formula; space group; case; functional; γ_surf [J m-2]
Pu2TiTe2Se4; P-42m; (111) surface; ML-r2SCAN+D4; 0.43
(10-11)-oriented Bi3Te2 surface; R-3m; -; ML-r2SCAN+rVV10; 0.40